ML estimates for real and hypothetical materials

Formula & Method & Remark & Conduction band discontinuity (barrier for electrons) [eV] \\
\hline
amorphous Mg0.7Ga0.3O1.15 on GaN & ML-r²SCAN with hybrid band edges & a learned potential made the glass; this method failed a lab check & 0.67 \\
GaN–amorphous B$_2$Hf$_2$O$_7$ interface & ML-r²SCAN with hybrid band edges & a learned potential made the glass; this method failed a lab check & 2.83 \\